| Crystal | Functional | Grain boundary segregation free energy [eV] |
|---|---|---|
| gold in ruthenium at 450 K | ML-r2SCAN | -0.72 |
| iron in aluminum at 900 K | ML-r2SCAN | -0.34 |
| palladium in cobalt at 700 K | ML-r2SCAN | -0.31 |
| V in Ru at 400 K | ML-r2SCAN | -0.18 |